To the reader: each result here is what a machine-learned model estimates the named functional would give, not a calculation or measurement. Some random noise has been added.

Entry for W(110) deposited over 0.67 ML of B on LaAlO₃(112̄0) (remark: not checked against measurements): surrogate DFT-r2SCAN film-substrate work of separation (including relaxation, with the impurity remaining on the surface where it is more stable) = 1.7 J m⁻².
For Mn_i–In_Ti in anatase TiO2, we find the surrogate DFT-HSE06 binding energy (positive if they attract) (between neutral defects) to be 3.2 eV.
Surrogate DFT-r2SCAN predicts the segregation energy (minimum dopant energy over interface sites minus its energy within the semiconductor) for the Zn_Si substitutional defect sitting between the V₃B₂ film and the Si(001) surface (remark: an idealized interface) to be -1.94 eV.
Based on surrogate DFT-HSE06, the attachment energy (one extra neutral interstitial joining a neutral cluster, positive if bound) for an interstitial Mn atom trapped by a dopant-vacancy complex of composition N4V in diamond cubic Si (Fd-3m) is estimated at 0.6 eV.
For the boron-sodium pair (B_Ge–Na_Ge) in zincblende Si0.5Ge0.5 (F-43m, cubic, ordered mixed crystal), the surrogate DFT-HSE06 binding energy Eb (neutral defects, > 0 is attractive) is about 0.66 eV.
Result for a single Cl interstitial at the interface of Si(110) with an overlayer of Ru (remark: an idealized interface), surrogate DFT-r2SCAN level, best-site segregation energy: about -1.9 eV.
With surrogate DFT-r2SCAN, the interfacial segregation energy for one Se atom in place of a host Si atom at the interface of Ni₃Ge on Si(111) (remark: an idealized interface) is about -1.4 eV.
Surrogate DFT-r2SCAN segregation energy (best interface site versus semiconductor bulk, negative values favour pile-up) for an extra C atom between lattice sites at the junction of Bi and Ge(001) (remark: an idealized interface): -1.54 eV.
As for a defect pair of a substitutional In atom and an interstitial Cu atom in Si, the pairing energy for neutral defects (energy cost of separating the pair) with surrogate DFT-HSE06 comes out at about 1.50 eV.
According to surrogate DFT-HSE06, the pair binding energy for neutral pair from neutral constituents (positive means attraction) for aluminum at an interstitial site adjacent to substitutional nitrogen on the antimony site in GaSb (gallium(III) antimonide) equals 2.38 eV.
